Calculated results with some random noise added

formula; space group; system; method; remark; result
w-AlN; -; nearest-neighbor N_i–N_i pair; approximate HSE06; -; (0/+1) defect level above the top of the valence band 2.57 eV
4H-SiC; P63mc; As on Si's site next to P on Si's site; approximate HSE06; -; (0/+2) defect level above the top of the valence band 3.16 eV
HfO2; Pca21; N on O's site next to Ti on Hf's site; approximate HSE06; the host may rearrange around N_O–Ti_Hf(+5); (+3/+5) defect level above the top of the valence band 0.92 eV
alpha-GaN; -; nearest-neighbor Sc_Ga–V_Ga pair; approximate HSE06; Sc_Ga–v_Ga can rearrange into a lower defect; (0/+1) defect level above the top of the valence band 0.89 eV
α-Al2O3; R-3c; F on O's site next to Hf on Al's site; approximate HSE06; "some electrons of F_O–Hf_Al(-3) may be the host's own; some electrons of F_O–Hf_Al(-4) may be the host's own"; (-4/-3) defect level above the top of the valence band 7.89 eV
HfZrO4; Pc; La on Zr's site next to Mg on Hf's site, an ordered alloy; approximate HSE06; the host may rearrange around La_Zr–Mg_Hf(-1); (-3/-1) defect level above the top of the valence band 1.49 eV
rutile GeO2; -; nearest-neighbor V_O–H_i pair; approximate HSE06; "the atom fills the vacancy; at or just beyond a band edge in HSE06"; (-1/+1) defect level above the top of the valence band 3.52 eV